Estimated by a model fitted to DFT

Compound  Theory  Remark  W_sep [J/m2]
B2 NdCd(110) deposited on cubic ZnSe(110)  ML-estimated r²SCAN+rVV10  this method failed a lab check: work of separation  1.66
hexagonal Sr(10-11) deposited on B2 SmRh(110)  ML-estimated r²SCAN+rVV10  -  1.57
orthorhombic ScGe2(021) deposited on cubic ZrN(100)  ML-estimated r²SCAN+rVV10  -  1.85
Pmc21 AlInN2(010) [wurtzite (10-10)] on Cmc21 Si2N2O(100)  ML-estimated r²SCAN+rVV10  -  2.61